Calculated results with some random noise added

approximate HSE06 predicts that Ti on Hf's site next to a vacancy of Hf in HfSiO4 (I41/amd) (remark: the host may rearrange around Ti_Hf–v_Hf(+2); the host may rearrange around Ti_Hf–v_Hf(+1)) has a +2/+1 charge-state transition energy above the VBM of 1.16 eV. approximate HSE06 predicts that the Ge-on-Si substitution next to an empty O lattice site in α-quartz SiO2 has a 0/-1 thermodynamic level (from VBM) of 6.76 eV. approximate HSE06 predicts that the first-neighbour pair formed by a single N atom replacing O and a single Zr atom replacing Al in α-Al2O3 has a location of ε(-1/-2) above the valence band edge of 8 eV. approximate HSE06 predicts that a vacancy of O next to a vacancy of O in rutile TiO2 (remark: sensitive to the host's soft mode; v_O–v_O(+4) may not be converged) has a transition level for +4/0 relative to the VBM of 3.29 eV. approximate HSE06 gives Si on C's site next to Si on C's site in 4H-SiC a +2/+1 ionization level above the VBM of 1.09 eV. approximate HSE06 gives a nearest-neighbor pair of La substituting for Zr and Al in place of one Zr atom in monoclinic ZrO2 (P21/c) (remark: the host may rearrange around Al_Zr–La_Zr(0)) a 0/-2 level relative to the VBM of 1.83 eV. approximate HSE06 predicts that the nearest-neighbour configuration of Be substituting for C and Sn substituting for C in diamond (C) has a E(+1/0) − E_VBM of 0.7 eV. approximate HSE06 gives Al on the Y site in cubic Y2O3 a position of the +2/+1 level above the VBM of -0.05 eV. approximate HSE06 gives the 1NN complex of an extra H atom between lattice sites with an empty Si lattice site in beta-Si3N4 (remark: the host may rearrange around v_Si–H_i(0); the host may rearrange around v_Si–H_i(-1)) a ε(0/-1) above the valence band maximum of 1.41 eV. approximate HSE06 predicts that a single Al atom replacing In paired with N substituting for O at nearest-neighbour distance in bixbyite In2O3 has a ε(+1/0) − E_V of 2.09 eV. approximate HSE06 gives a Ta_W substitution paired with a missing tungsten atom in bulk 2H-WSe2 (remark: at or just beyond a band edge in HSE06) a transition level above valence band (+1/0) of -0.05 eV. approximate HSE06 predicts that Ge at a site normally held by La in the first coordination shell of Ge substituting for La in hexagonal La2O3 has a location of ε(+2/0) above the valence band edge of 2.77 eV. approximate HSE06 predicts that N on Si's site next to Zn on Si's site in diamond cubic Si (remark: at or just beyond a band edge in HSE06) has a transition level for +1/0 relative to the VBM of 0.5 eV. approximate HSE06 predicts that the 1NN complex of Zr at a site normally held by Al with a single Be atom replacing Al in wurtzite AlN (P63mc) has a +1/0 level relative to the VBM of 0.7 eV. approximate HSE06 gives a F_i interstitial in diamond-cubic Ge (Fd-3m) a ε(+1/-1) above the valence band maximum of 0.3 eV. approximate HSE06 gives a nearest-neighbor pair of a V_B vacancy and substitutional carbon on the arsenic sublattice in cubic BAs a ε(0/-1) referenced to the valence band edge of 0.13 eV. approximate HSE06 gives one Li atom in place of a host Ga atom immediately neighbouring Li substituting for Ga in β-Ga2O3 (remark: the host may rearrange around Li_Ga–Li_Ga(+1)) a transition level above valence band (+1/0) of 1.17 eV. approximate HSE06 predicts that an extra, interstitial H atom in zinc-blende AlAs has a ε(+1/-1) above the valence band maximum of 0.91 eV. approximate HSE06 predicts that a complex of a B atom occupying a N site and an extra, interstitial H atom in hexagonal BN has a transition level above valence band (+1/0) of 0.98 eV. approximate HSE06 gives an extra, interstitial hydrogen atom beside the phosphorus vacancy in zinc-blende GaP (remark: v_P–H_i(-2) can rearrange into a lower defect; v_P–H_i can rearrange into a lower defect) a ε(-1/-2) referenced to the valence band edge of 1.76 eV. approximate HSE06 predicts that Ba on Hf's site next to Ca on Hf's site in monoclinic HfO2 (remark: the host may rearrange around Ba_Hf–Ca_Hf(0); the host may rearrange around Ba_Hf–Ca_Hf(-2)) has a transition level for 0/-2 relative to the VBM of 1.86 eV. approximate HSE06 gives a vacancy of Al next to a vacancy of O in rhombohedral LaAlO3 a (-1/-2) level measured from the valence band maximum of 4.47 eV. approximate HSE06 predicts that Be on the Ga site paired with Cd replacing a Ga atom in alpha-GaN (remark: the host may rearrange around Be_Ga–Cd_Ga(+1)) has a transition level above valence band (+1/-1) of 0.52 eV. approximate HSE06 predicts that an aluminum atom occupying a zinc site paired with aluminum on the zinc site in zinc-blende ZnS has a position of the +2/0 level above the VBM of 2.59 eV. approximate HSE06 predicts that Ga at a site normally held by Hf and a single O vacancy on neighbouring sites in Hf0.5Zr0.5O2 in hafnia's polar orthorhombic form, with Hf and Zr in alternate (001) planes has a -2/-3 level, VBM-referenced of 5.02 eV. approximate HSE06 predicts that the 1NN complex of one H atom in an interstitial position with a vacancy on the Sr sublattice in tetragonal SrTiO3 (remark: sensitive to the host's soft mode; the perfect host can distort, which the reference lacks; the host may rearrange around v_Sr–H_i(+1)) has a E(+1/-1) − E_VBM of 0.78 eV. approximate HSE06 predicts that Ag occupying one Zn site with a single Na atom replacing Zn as its nearest neighbour in wurtzite ZnO has a 0/-1 level, VBM-referenced of 0.36 eV. approximate HSE06 predicts that Ag on Cd's site next to a vacancy of Cd in zinc-blende CdTe (remark: Ag_Cd–v_Cd(-3) is lower with its parts further apart; Ag_Cd–v_Cd can rearrange into a lower defect) has a thermodynamic -2/-3 level above the valence band of 1.12 eV.